Approximate values: calculated results with some random noise added.

The (2+/4+) level's depth below the conduction band minimum that approximate HSE06 assigns to the N-vacancy pair (N_O–v_O) in A-type La₂O₃ (remark: a level of N_O–v_O may be missing) is about 3.39 eV.
The approximate r²SCAN functional places the bulk-to-interface segregation energy ΔE_seg (In₀.₂₅Ga₀.₇₅N bulk reference) for Sc in place of Ga or In at the interface of In0.25Ga0.75N on GaN(0001) (0.95×10¹⁴ per cm²) (remark: a nearly equal site gives another shift) at about 0.0 eV.
For vacancy-mediated vanadium diffusion on the Ti sublattice in TiN, the approximate r²SCAN maximum E_saddle among steps that move the dopant is 3.5 eV.
With exchange and correlation described by approximate HSE06, the 3D migration barrier for Co migration by the interstitial mechanism in BAs (F-43m, zinc-blende, charge +1, unpaired electrons: 2) is 2.2 eV.
In approximate r²SCAN with HSE06 band edges, the electron Schottky barrier associated with TiSi₂ on top of 3C-SiC(100) (remark: this method failed its lab check) is about 0.39 eV.
For Y₃Cd in contact with amorphous Al₂O₃ (remark: a learned potential made the glass; doubtful), the approximate r²SCAN with HSE06 band edges hole Schottky barrier is 4.74 eV.
[approximate r²SCAN] The free energy change per solute atom on segregation from the bulk to grain boundaries for As-doped Ag at 400 K is about -0.1 eV.
The table lists the approximate r²SCAN energy at the substitutional site in the second Si atomic layer relative to the main interface site for the Ge/Si(001) heterojunction with Be on an interfacial Ge or Si site (1.69×10¹⁴ cm⁻²) as 0.8 eV.
Estimated solute segregation energy ΔE_seg referenced to a bulk-like site in Si for Na as an interstitial at the interface of Ge on Si(111) (1.95×10¹⁴ per cm²) (approximate r²SCAN): -0.2 eV.
